Provenance: each value below was estimated by a machine-learned model emulating the named method, and none was calculated or measured. Some random noise has been added.

Surrogate r²SCAN relaxed separation work (lower of the values for leaving the impurity on the film or on the substrate) for the CuPd(110)/yttrium fluoride (001) (β-YF3 structure) interface with 2.3 oxygen atoms per square nanometre (remark: not checked against measurements): 0.52 J/m2.
For yttrium(0001) on Mo-terminated dimolybdenum boride (001) (CuAl2 structure) with boron at a dose of 5.4e14 cm^-2 between them (remark: not checked against measurements), the film-substrate work of separation (including relaxation, with the impurity remaining on the surface where it is more stable) expected from surrogate r²SCAN is 3.6 J/m2.
We report the surrogate r²SCAN relaxed separation work (lower of the values for leaving the impurity on the film or on the substrate) for the interface between tin(100) and molybdenum diboride (10-14) (rhombohedral molybdenum diboride structure) containing an amount of sulfur equivalent to 1/3 ML (remark: not checked against measurements) as 0.80 J/m2.
The short answer is that the surrogate r²SCAN relaxed interfacial work of separation for the barium(110)/magnesium silicon nitride (100) (β-NaFeO2 structure) interface after the addition of 1.17 ML of boron (remark: not checked against measurements) is 1.6 J/m2.
Estimated separation energy per unit area (after relaxation, impurity kept on the side that minimizes the energy) for niobium monoboride (010) (CrB structure) coated with molybdenum(110), with 7.2 nitrogen atoms per square nanometre at the boundary (remark: not checked against measurements) (surrogate r²SCAN): about 3.3 J/m2.
Note on aluminum(001)/dimolybdenum carbide (110) (ζ-Fe2N structure) with 1/3 ML of chlorine between film and substrate (remark: not checked against measurements): relaxed interfacial work of separation with surrogate r²SCAN is 1.1 J/m2.
According to surrogate r²SCAN, the work of separation (relaxed separated slabs minus the joined interface, per unit area, with the impurity on its preferred side) for an overlayer of indium(101) on N-terminated tantalum nitride (0001) (tungsten carbide structure) with an amount of fluorine equivalent to 0.71 ML at the buried interface (remark: not checked against measurements) equals 1.3 J/m2.
Note that the surrogate r2SCAN+rVV10 work of separation (relaxed separated slabs minus the joined interface, per unit area, with the impurity on its preferred side) for the platinum(001)/indium oxide (0001) (corundum structure) junction incorporating a sheet density of 3.2e14 aluminum atoms per cm² (remark: this method failed a lab check: a work of adhesion's change between two substrates) is 3.3 J/m2.
Applied to calcium fluoride (111) (fluorite structure) coated with platinum(111), with 3.4e14 atoms/cm² of hydrogen at the boundary (remark: this method failed a lab check: a work of adhesion's change between two substrates), surrogate r2SCAN+rVV10 gives the interfacial work of separation (both surfaces relaxed, impurity retained by the one that binds it more strongly) as about 0.42 J/m2.
With surrogate r²SCAN, the work of separation for an overlayer of tungsten(110) on V-terminated trivanadium silicide (001) (A15 structure) with 9.2e14 oxygen atoms per square centimetre at the buried interface (remark: not checked against measurements) is 1.9 J/m2.
The short answer is that the surrogate r2SCAN+rVV10 work of separation (relaxed separated slabs minus the joined interface, per unit area, with the impurity on its preferred side) for lanthanum(111) in contact with Ti-terminated titanium diboride (0001) (aluminium diboride structure) across an interface containing 3/4 ML of carbon (remark: this method has passed no lab check, and failed one on pairs that react) is 4.1 J/m2.
Here the work of separation for titanium disilicide (001) (C49 structure) covered first with hydrogen at 1.00 monolayer coverage and then with aluminum(001) (remark: this method has passed no lab check, and failed one on pairs that react) is given by surrogate r2SCAN+rVV10 as about 1.02 J/m2.
